Rough figures, taken from calculations and perturbed at random.

Going by approximate HSE06, the energy change on moving the impurity from bulk silicon to the interface for lead occupying Ge or Si lattice sites at the interface of germanium on (001)-oriented silicon (1.69×10¹⁴ per cm²) should be about -0.02 eV.
With approximate r2SCAN, the energy change on moving the impurity from bulk germanium to the interface for Ge on (001)-oriented Si₀.₂₅Ge₀.₇₅ with Sb occupying Ge or Si lattice sites at the interface (1.59×10¹⁴ per cm²) (remark: the alloy is an ordered stand-in) is about 0.01 eV.
With exchange and correlation described by approximate HSE06, the E_bind for neutral pair from neutral constituents (energy released on pairing) for In on Si's site next to interstitial Co in diamond cubic Si (Fd-3m) is 1.34 eV.
What does approximate HSE06 give for the E_bind for neutral pair from neutral constituents (energy released on pairing) of a vacancy of In next to interstitial F in bixbyite In2O3 (Ia-3) (remark: v_In–F_i(0) can rearrange into a lower defect; the host may rearrange around v_In–F_i(0); v_In–F_i can rearrange into a lower defect; F_i can rearrange into a lower defect)? about 1.11 eV.
Evaluating the acceptor level (0/-1) above E_v for Na on Mg's site next to Ti on Mg's site in MgO (Fm-3m) with approximate HSE06 gives 5.2 eV.
In this work, the double donor level (+2/+1) below E_c for a defect pair of an Y-on-Hf substitution and an Al-on-Hf substitution (YHf–AlHf) in o-hafnium oxide (Pca2₁) (remark: the host may rearrange around Al_Hf–Y_Hf(+2); the host may rearrange around Al_Hf–Y_Hf(+1)) at the approximate HSE06 level is about 5.42 eV.
[approximate r2SCAN with HSE06 band edges] The n-type Schottky barrier height for the Ta₃Au–c-BN(001) interface (remark: this method failed its lab check) is 3.01 eV.
Evaluating the peak energy of the highest guest-atom jump for O migration by the vacancy mechanism in BN (P63/mmc, hexagonal, on N's site, paired with a vacancy of N, charge +2) (remark: The guest and the vacancy have formal charges of one sign, so they may repel, and be kept together only by the definition; At the highest saddle the closed shell isn't the lowest electronic state) with approximate HSE06 gives about 5.90 eV.
The approximate r2SCAN+rVV10 data give the W_sep for cubic ZrO₂(110) on a Mg₃BN₃(101̄0) substrate as 2.08 J/m².
